According to ML-r2SCAN+rVV10, a neutral missing In atom in K$_{2}$In$_{7}$Bi (space group P4mm) (under indium-rich conditions) has a formation energy of 0.49 eV.
At the ML-r2SCAN level, a neutral missing Fe atom in Fe$_{3}$Ir$_{13}$ (space group Amm2) (under iron-rich conditions) shows a formation energy of 2.28 eV.
According to ML-r2SCAN, a neutral Zn vacancy in Ba2ZnGe2OS6 (space group P-421m) (Zn-rich) has a formation energy of 4.20 eV.
At the ML-r2SCAN level, a neutral missing O atom in spinel ZnSc$_{2}$O$_{4}$ (under oxygen-rich conditions) shows a formation energy of 5.86 eV.
At the ML-r2SCAN level, a neutral missing N atom in Ti$_{3}$TaAl$_{2}$N$_{2}$ (space group P3m1) (under nitrogen-rich conditions) shows a formation energy of 4.21 eV.
At the ML-r2SCAN level, a neutral missing Ba atom in Ba$_{6}$Sr$_{2}$Ca$_{3}$ (space group C2/m) (under barium-rich conditions) shows a formation energy of 0.82 eV.
According to ML-r2SCAN, a neutral Mg vacancy in Mg3CrNiC4O15 (space group P212121) (Mg-rich) has a formation energy of 9.31 eV.
According to ML-r2SCAN, a neutral missing Se atom in YBiMgSe$_{4}$ (space group P2/m) (under selenium-rich conditions) has a formation energy of 2.46 eV.
According to ML-r2SCAN, a neutral Pt vacancy in Sc4PtIr2Si (space group R-3m) (Pt-rich) has a formation energy of 1.92 eV.
At the ML-r2SCAN+U level, a neutral missing Mg atom in MgTi$_{2}$O$_{2}$(PO$_{4}$)$_{2}$ (space group P2$_{1}$/c) (under magnesium-rich conditions) shows a formation energy of 10.40 eV.
At the ML-r2SCAN level, a neutral missing Al atom in AlFeN$_{3}$ (space group P$\bar{1}$) (under aluminum-rich conditions) shows a formation energy of 4.69 eV.
At the ML-r2SCAN level, a neutral Al vacancy in CaAl2 (space group Fddd) (Al-rich) shows a formation energy of 1.47 eV.
According to ML-r2SCAN+rVV10, a neutral missing Se atom in ScHgAsSe (space group Pnma) (under selenium-rich conditions) has a formation energy of 2.38 eV.
According to ML-r2SCAN+rVV10, a neutral missing O atom in C$_{2}$H$_{18}$N$_{8}$O$_{8}$P$_{2}$ (space group P$\bar{1}$) (under oxygen-rich conditions) has a formation energy of 3.44 eV.
At the ML-r2SCAN level, a neutral missing Tl atom in TlFe$_{3}$Cu$_{3}$S$_{4}$ (space group I4/mmm) (under thallium-rich conditions) shows a formation energy of 0.54 eV.
At the ML-r2SCAN+rVV10 level, a neutral missing Se atom in Be$_{4}$Se$_{3}$Te (space group Pmn2$_{1}$) (under selenium-rich conditions) shows a formation energy of 4.93 eV.